junction between Zn0.8125Cd0.0625Mg0.125Te and In0.0625Al0.9375Sb (substrate: GaSb(110)) by ML-HSE06 with spin–orbit coupling (remark: this method failed a lab check) → valence-band offset (Zn0.8125Cd0.0625Mg0.125Te minus In0.0625Al0.9375Sb) -0.6 eV
non-crystalline Zn0.56W0.24Ga0.2O1.58 by ML-DFT (r2SCAN) (remark: a learned potential made the glass) → dielectric constant κ (static) 12
Ti2Ga on Si(100), with interfacial Se by ML-r2SCAN with HSE06 band edges (remark: this method failed a lab check) → ΦBn 0.3 eV
monolayer TiS3 on Pt3Sn(111) by ML-r2SCAN+rVV10 → work of adhesion W_adh for rigid separation 1.1 J/m2
Sr7Zr(BS3)6 in R-3, neutral S vacancy, S-rich by ML-DFT (r2SCAN) → energy of formation 3.4 eV
monoclinic Ni3Zn2V6As4O25 in Cc by ML-r2SCAN+U+rVV10 → compression modulus 131 GPa
monoclinic LiCs2Cl3 in C2/c by ML-r2SCAN+rVV10 → CBM effective mass 0.4 mₑ
monoclinic Ag5YBa2S6 in C2/m, vacancy on the S sublattice by ML-r2SCAN+rVV10 with HSE06 band edges (remark: further charges may be stable) → (-1/0) level relative to the valence band maximum 2.1 eV
tetragonal Np2AlS4 in I4_1md by ML-hybrid DFT (HSE06) → predicted band gap 0.1 eV
monoclinic Ca2GeSe3(001) surface in Cm, from the bulk band edges by ML-r2SCAN+rVV10 → IP 4.8 eV
orthorhombic W2ScN4 in Pnnm by ML-DFT (r2SCAN) → predicted band gap 0.0 eV
monoclinic CrLiGeS3 in P2_1/m by ML-r2SCAN+rVV10 → CBM effective mass 2.2 mₑ
junction between SrZrO3 and PbZr0.75Ti0.25O3 (substrate: SrTiO3(001)) by an ML model of a dielectric-dependent hybrid with spin–orbit coupling (remark: this method failed a lab check) → conduction-band offset (PbZr0.75Ti0.25O3 minus SrZrO3) -1.4 eV
rhombohedral BiBa2SbO6 in R3 by ML-hybrid DFT (HSE06) → optical dielectric constant 4.5
hexagonal Cd3Te2S(10-10) surface in P6_3/mmc by ML-r2SCAN+rVV10 → IP 5.6 eV
hexagonal W3NbIr2N3 in P6_3mc by ML-DFT (r2SCAN) → predicted band gap 0.0 eV
film of ilmenite-type CaSnO3(0001) on InTe(100) by ML-r2SCAN+rVV10 (remark: this method failed a lab check) → work of separation (WoS) 0.4 J/m2
tetragonal Bi4GaLa2 in P-4m2 by ML-DFT (PBEsol) → electron-phonon resistivity at 300 K 35 μΩ-cm
rhombohedral TaLiO3 in R3c, substitutional Ni on the Ta site by ML-hybrid DFT (HSE06) (remark: further charges may be stable) → (-1/0) level relative to the valence band maximum 1.4 eV
silicon strontium lanthanum oxide glass (Sr/(Si+Sr+La) = 0.39, La/(Si+Sr+La) = 0.1) by ML-r2SCAN+rVV10 (remark: a learned potential made the glass) → tensile modulus 65 GPa
monoclinic NiSb4O9 in P2/c by ML-r2SCAN, quasi-harmonic to first order → mean linear thermal expansion coefficient at room temperature from r2SCAN 6 10⁻⁶/K
AgNbO3/Ba0.5Pb0.5Sn0.25Ti0.75O3 on AgNbO3(001) by an ML model of a dielectric-dependent hybrid with spin–orbit coupling (remark: this method failed a lab check) → valence-band offset (AgNbO3 minus Ba0.5Pb0.5Sn0.25Ti0.75O3) 0.1 eV
triclinic Pb3Sn3V6La3O28 in P1 by ML-DFT (r2SCAN) → predicted band gap 0.9 eV
ScAs on α-Ga2O3(0001) by ML-DFT (r2SCAN) → energy per unit interface area -2.5 J/m2